A fitted model's guesses for possibly hypothetical materials (not simulated directly).

| Crystal | Space group | Case | Method | Result |
|---|---|---|---|---|
| TiAlY₃S₇(11-20) surface | P6₃ | - | an ML model of the study of adsorption in HSE06 (starting from r2SCAN+rVV10's structures) | adsorption energy of S by HSE06 -1.15 eV |
| La6DyN8 | Fm-3m | (100) surface | an ML model of the study of adsorption in HSE06 (starting from r2SCAN's structures) | adsorption energy of H by HSE06 -1.85 eV |
| Fe₃F₈(10-1) surface | C2/c | - | ML-r2SCAN meta-GGA | adsorption energy of NH3 by r2SCAN -1.35 eV |
| Ni2MnGe | I4/mmm | (112) surface | ML-r2SCAN meta-GGA | adsorption energy of C by r2SCAN 2.50 eV |